Approximate values: calculated results with some random noise added.

At the approximate DFT-r2SCAN level, the segregation energy per defect for a Σ11(113) Cu GB with S inserted interstitially at position 1 is -0.26 eV.
In the approximate LDA (VASP, on a learned potential's structure) description of a 2-fold supercell of the (10-12) ruthenium grain boundary with sulfur in interstice 2 and the host atom removed from the spacious site, the segregation energy per defect is about -1.5 eV.
Question: For the Mo Σ17(334) GB with S and C on the large- and small-volume substitutional sites, respectively, what is the segregation energy per defect in approximate DFT-r2SCAN? Answer: about -2.11 eV.
Density functional theory with approximate LDA (VASP, on a learned potential's structure, mesh ang: 32) puts the segregation energy per defect for Ir Σ11(113) GB + O_i (site 1) + O_i (site 2) at -1.8 eV.
For the Cu Σ5(310) GB with interstitial C (site 2) plus C and S substituting for Cu at the loose and tight sites, respectively, the segregation energy per defect at the approximate LDA (Quantum ESPRESSO, on a learned potential's structure) level of theory is -1.2 eV.
The segregation energy per defect for a (20-21) grain boundary in Ru with S for its tight atom, according to approximate DFT-r2SCAN, is about -1.28 eV.
As for a Σ3(111) grain boundary in Mo with O in hole 1, the segregation energy per defect with approximate r2SCAN (VASP, on a learned potential's structure, cutoff ev: 450, mesh ang: 32, semicore: True) comes out at about -2.23 eV.
For a Σ3(112) grain boundary in Cu with C in hole 1 and C in hole 3 and its roomy atom taken out and its tight atom taken out, the segregation energy per defect at the approximate r2SCAN (Ansatz, relaxing) level of theory is about -0.30 eV.
System: the C-segregated Σ5(310) boundary in W (interstitial position 1); functional: approximate r2SCAN (Ansatz, on a learned potential's structure, grain ang: 18, mesh ang: 24, relaxed ang: 12); segregation energy per defect: -2.89 eV.
